Values estimated by a neural network (not simulated directly):

With ML-DFT-r2SCAN, we obtain for orthorhombic ZnInSe$_4$S in #19 a modulus of rigidity (G) of 13.9 GPa.

Calculations on MgGaAlGe in R3m with ML-DFT-r2SCAN yield a modulus of rigidity (G) of 26.1 GPa.

Calculations on rhombohedral SrY$_2$Cd$_{12}$PdAu$_{16}$ in #160 with ML-DFT-r2SCAN yield a modulus of rigidity (G) of 19.9 GPa.

With ML-DFT-r2SCAN, we obtain for orthorhombic BaRh$_3$Sb$_2$ in #64 a modulus of rigidity (G) of 44.1 GPa.

Calculations on rhombohedral BaPt(BO$_3$)$_2$ in #148 with ML-DFT-r2SCAN yield a modulus of rigidity (G) of 41.7 GPa.

With ML-DFT-r2SCAN, we obtain for InRuO4 in P21/c a modulus of rigidity (G) of 79 GPa.

With ML-r2SCAN+rVV10, we obtain for cubic ScIr$_3$B in #221 a modulus of rigidity (G) of 136 GPa.

With ML-r2SCAN+U, we obtain for orthorhombic Mn$_3$VO$_4$ in #65 a modulus of rigidity (G) of 73 GPa.

Calculations on chalcopyrite BeGeP$_2$ with ML-DFT-r2SCAN yield a modulus of rigidity (G) of 71 GPa.

With ML-r2SCAN+rVV10, we obtain for orthorhombic AgCuZnGeSe$_4$ in #56 a modulus of rigidity (G) of 21.8 GPa.

With ML-DFT-r2SCAN, we obtain for tetragonal CuAu$_4$ZnGa$_2$ in #123 a modulus of rigidity (G) of 16.0 GPa.

Calculations on Cu5O(YO4)3 in P42/mmc with ML-DFT-r2SCAN yield a modulus of rigidity (G) of 57 GPa.

With ML-DFT-r2SCAN, we obtain for cubic TiCu$_4$Ag in #216 a modulus of rigidity (G) of 69 GPa.

Calculations on Fe3Al3Ge2 in Pmmm with ML-DFT-r2SCAN yield a modulus of rigidity (G) of 62 GPa.

With ML-DFT-r2SCAN, we obtain for rhombohedral Cu$_3$TaTeS$_3$ in #160 a modulus of rigidity (G) of 27.0 GPa.

With ML-r2SCAN+rVV10, we obtain for orthorhombic NaLiSr$_4$BiSTe$_2$ in #59 a modulus of rigidity (G) of 22.6 GPa.